ML-r²SCAN predicts that La₃Mg₃Ga₆Cu₃Ag₇ in R3m, rhombohedral has an interband ε2 (3 eV) of 10.8. ML-r²SCAN gives Sc₁₁Fe₃Ge₉Ir₁₀ in Cmmm, orthorhombic a highest plasma frequency of 2.85 eV. ML-r²SCAN gives Y₃Al₂Mo₆AuC₆ in P6₃/mmc, hexagonal an elastic constant (C12) of 122 GPa. ML-r²SCAN gives Ni₅Bi₂Sb₂ in C2/m, monoclinic a states at Fermi level of 0.574 per eV per atom. ML-r²SCAN+rVV10 gives Al₁₄Tl₇H₄₈ in C2/c, monoclinic an estimated least direct gap with spin-orbit coupling of 1.53 eV. ML-r²SCAN+rVV10 gives a BaWO₄ (001)/Te₂O₅ (001) stack an interface dipole of -0.69 eV. ML-r²SCAN+U gives PBaGaO₄ in Imma, orthorhombic a vibrational free energy (600 K) of -64 meV/atom. ML-r²SCAN+U predicts that Cu₃Fe₆TeO₁₅ in R3, rhombohedral has a net moment of 0.133 μB per atom. ML-r²SCAN+rVV10 predicts that TlI₂ in I4/mmm, tetragonal has a distance to the next conduction band of 2.68 eV. ML-r²SCAN+rVV10 gives Ni₆GeS₂ in I4mm, tetragonal a net moment of 0.001 μB per atom. ML-r²SCAN predicts that LaCaGa₂ in Fm-3m, cubic has a reflectance (dip in reflectance) of 58.9 %. ML-r²SCAN gives Mn₂IrSi₃ in Pnma, orthorhombic a lead of parallel spins over the best other order of -21 meV per magnetic atom. ML-r²SCAN+rVV10 and r²SCAN predicts that Ba₄Te₂SeS in P3, trigonal has a largest clamped film e31f of 0.093 C/m². ML-r²SCAN+U shifted to the HSE06 gap predicts that Mn₄SrO₈ in C2/m, monoclinic has an onset of direct absorption at 1 per μm of 3.22 eV. ML-r²SCAN+U+rVV10 shifted to the HSE06 gap predicts that NbF₄V(FPS₃)₂ in Cmc2₁, orthorhombic has an onset of direct absorption at 1 per μm of 2.66 eV. ML-r²SCAN+rVV10 predicts that a Mo₂N (101)/Zn (0001) stack has a contact potential of -0.35 eV. ML-r²SCAN+U gives BaCoO₂Cl in Cmcm, orthorhombic (evaluated at temperature T = 300 K) a four phonon percent of heat carrying phonons scattering of 12.8. ML-r²SCAN gives Ba₂Mg₂Ti₆RuO₁₂ in Cmce, orthorhombic a log moment slope with log volume of 1.97. ML-r²SCAN and PBEsol+U gives GaCr₃TiTe₈ in R3m, rhombohedral a largest longitudinal g of 18 mV m/N. ML-r²SCAN+U shifted to the HSE06 gap gives NaGeFe2(PO4)3 in C2/c a refractive index at 589 nm of 1.71. ML-r²SCAN gives Mg₃CoAg₂In₃ in P-62m, hexagonal an elastic constant (C13) of 47 GPa. ML-HSE06 gives Al3Cu3V2S8 in C2 a birefringence of 0.115. ML-r²SCAN gives Zr₂IrPt in Amm2, orthorhombic a rms Fermi velocity of 4.32 ×10⁵ m/s. ML-r²SCAN+rVV10 predicts that Zr (0001) on top of CaWO₄ (001) (remark: this method failed a lab check) has a work of adhesion (at most twice the metal's surface energy) of 1.98 J/m². ML-r²SCAN shifted to the HSE06 gap gives TiNb₂WO₁₀ in P2₁/m, monoclinic a direct absorption at 589 nm of 0.0 per μm. ML-r²SCAN predicts that SrMgMoO₅ in P2₁/c, monoclinic has a net moment of 0.000 μB per atom. ML-r²SCAN+rVV10 predicts that C6H16I2O2Pt in C2/c has an electron density of states mass of 4.9 m_e. ML-r²SCAN gives USb₃Tc₄ in Pmmm, orthorhombic a size of the spin polarisation at Fermi level of 1.2 %. ML-r²SCAN predicts that LaGa₇NiGe in R3m, rhombohedral has a reflectance (dip in reflectance) of 62.7 %. ML-r²SCAN+U gives NiGeO2 in P21 a hole density of states mass of 3.71 m_e. ML-r²SCAN+rVV10 gives MgSb4Te7 in P-3m1 (at 300 K) a lattice thermal conductivity in 100 nm grains of 1.05 W/(m K). ML-r²SCAN predicts that Mg₆Cd₂SeS₇ in P-1, triclinic has a birefringence of 0.017.